Estimates for ideal, clean interfaces

Formula, Functional, Remark, Interfacial work of separation [J m-2]
LaMg₃(100) [Fm-3m]/GeTe(100) [Fm-3m], ML-r2SCAN+rVV10, this method failed a lab check: work of separation, 1.76
Cr₃C₂(001) [Pnma]/TaNi₂(112) [I4/mmm], ML-r2SCAN+rVV10, -, 4.65